The interchange of one Pt atom and one Sb atom in cubic PtSb2 (space group Fm-3m, #225) (charge: 0) was studied in ML-r2SCAN meta-GGA, where its energy cost of swapping two nearby atoms equals 3.24 eV.